Estimates for ideal, clean interfaces

When the fcc Co(100)/tetragonal Cu₂HgGeS₄(001) interface is calculated with surrogate r²SCAN+rVV10 (remark: this method failed a lab check: work of separation), the work of separation is 2.3 J/m².

We ran surrogate r²SCAN+rVV10 on the hexagonal BN(0001)/orthorhombic P(010) interface and found that its work of separation is 0.3 J/m².

When the tetragonal MoO₂(101)/orthorhombic perovskite NaMgF₃(001) interface is calculated with surrogate r²SCAN+rVV10 (remark: this method failed a lab check: work of separation), the work of separation is 1.2 J/m².

When the tetragonal TmOI(001)/trigonal Er₂O₂Se(0001) interface is calculated with surrogate r²SCAN+rVV10, the work of separation is 0.3 J/m².

We ran surrogate r²SCAN+rVV10 on Fm-3m Au(110) on Pnnm RuAs2(101) (remark: this method failed a lab check: work of separation) and found that its work of separation is 2 J/m².

When the hexagonal TaSi₂(10-11)/rhombohedral AlF₃(01-12) interface is calculated with surrogate r²SCAN+rVV10 (remark: this method failed a lab check: work of separation), the work of separation is 0.5 J/m².

When the tetragonal InGaP₂(001) [zincblende (100)]/cubic LiBr(110) interface is calculated with surrogate r²SCAN+rVV10, the work of separation is 0.4 J/m².

We ran surrogate r²SCAN+rVV10 on the hexagonal NbN(10-12)/cubic PbS(100) interface (remark: this method failed a lab check: work of separation) and found that its work of separation is 2.8 J/m².

When Li₂SiO₃(100) covered by Pb(111) is calculated with surrogate r²SCAN+rVV10 (remark: this method failed a lab check: a work of adhesion's change between two substrates), the work of separation is 0.3 J/m².

We ran surrogate r²SCAN+rVV10 on Im-3m Na(111) on Pnma ZrPtGe(101) and found that its work of separation is 1.4 J/m².

When the AlB2-type YSi₂(10-10)/trigonal SrMg₂Bi₂(0001) interface is calculated with surrogate r²SCAN+rVV10 (remark: this method failed a lab check: work of separation), the work of separation is 0.8 J/m².

We ran surrogate r²SCAN+rVV10 on the MAX-phase Ti₂AlN(0001)/tetragonal ZrH₂(101) interface and found that its work of separation is 3.3 J/m².

We ran surrogate r²SCAN+rVV10 on the cubic AlAs(110)/rhombohedral BaTiO₃(11-20) interface and found that its work of separation is 1.7 J/m².

We ran surrogate r²SCAN+rVV10 on Pt(001) on CaSnO3(001) (orthorhombic perovskite structure) (remark: this method failed a lab check: a work of adhesion's change between two substrates) and found that its work of separation is 2 J/m².

We ran surrogate r²SCAN+rVV10 on the ε-ZnO₂H₂(010)/trigonal GaPO₄(0001) interface and found that its work of separation is 2.2 J/m².

When the tetragonal Pt₃Ge(101)/tetragonal FePt(101) interface is calculated with surrogate r²SCAN+rVV10, the work of separation is 3.3 J/m².

When P6/mmm ScB2(11-20) on P42/mnm CrO2(101) is calculated with surrogate r²SCAN+rVV10, the work of separation is 3.8 J/m².

We ran surrogate r²SCAN+rVV10 on Fm-3m Pt(110) on I4/mmm Bi2O2Se(112) (remark: this method failed a lab check: work of separation) and found that its work of separation is 1.9 J/m².

We ran surrogate r²SCAN+rVV10 on the fcc Pt(110)/orthorhombic P₂O₅(100) interface (remark: this method failed a lab check: work of separation) and found that its work of separation is 0.4 J/m².

We ran surrogate r²SCAN+rVV10 on the cubic TiIr₃(100)/cubic Fe(110) interface and found that its work of separation is 5.1 J/m².

When the monoclinic CuAl(001)/anti-ThCr2Si2-type Gd₂BiO₂(001) interface is calculated with surrogate r²SCAN+rVV10, the work of separation is 2.3 J/m².

When Ba(110) on HfO2(110) (polar orthorhombic hafnia structure) is calculated with surrogate r²SCAN+rVV10 (remark: this method failed a lab check: a work of adhesion's change between two substrates), the work of separation is 1.2 J/m².

When the δ-Ni₂Si(001)/perovskite YScO₃(110) interface is calculated with surrogate r²SCAN+rVV10 (remark: this method failed a lab check: work of separation), the work of separation is 1.4 J/m².

We ran surrogate r²SCAN+rVV10 on the hexagonal Tm(0001)/orthorhombic Y₄C₅(100) interface and found that its work of separation is 2.3 J/m².